{"formula": "Co(0001) on Ta2O5(110) (B-type pentoxide structure)", "xc": "ML-r2SCAN+rVV10 with HSE06 band edges", "electron barrier [eV]": 1.75}
{"formula": "In(101)/YF3(111) (β-YF3 type) stack", "xc": "ML-r2SCAN+rVV10 with HSE06 band edges", "electron barrier [eV]": 3.81}
{"formula": "CuPd(110) on HfSiO4(101) (zircon structure)", "xc": "ML-r2SCAN+rVV10 with HSE06 band edges", "electron barrier [eV]": 4.14}
{"formula": "Ta(110)/LaAlO3(10−10) (rhombohedral perovskite type) stack", "xc": "ML-r2SCAN+rVV10 with HSE06 band edges", "electron barrier [eV]": 1.38}
{"formula": "Os(0001) on Hf-ended SrHfO3(010) (orthorhombic perovskite structure)", "xc": "ML-r2SCAN+rVV10 with HSE06 band edges", "electron barrier [eV]": 2.73}
{"formula": "Pd(111)/Si3N4(10−10) (α-silicon nitride structure) stack", "xc": "ML-r2SCAN+rVV10 with HSE06 band edges", "electron barrier [eV]": 4.43}
{"formula": "Ni(001)/BaO-terminated BaSnO3(001) (cubic perovskite type) stack", "xc": "ML-r2SCAN+rVV10 with HSE06 band edges", "electron barrier [eV]": -0.28}
{"formula": "Pb(001)/LaAlO3(11−20) (rhombohedral perovskite type) stack", "xc": "ML-r2SCAN+rVV10 with HSE06 band edges", "electron barrier [eV]": 1.46}
{"formula": "Pb(001) on SnO2(110) (rutile structure)", "xc": "ML-r2SCAN+rVV10 with HSE06 band edges", "electron barrier [eV]": -0.48}
{"formula": "Al(001)/Sc2O3(110) (bixbyite type) stack", "xc": "ML-r2SCAN+rVV10 with HSE06 band edges", "electron barrier [eV]": 1.49}
{"formula": "Pt3Sn(111)/HfGeO4(001) (scheelite type) stack", "xc": "ML-r2SCAN+rVV10 with HSE06 band edges", "electron barrier [eV]": 2.15}
{"formula": "Au(001)/Y2SiO5(−111) (X2 oxyorthosilicate type) stack", "xc": "ML-r2SCAN+rVV10 with HSE06 band edges", "electron barrier [eV]": 3.73}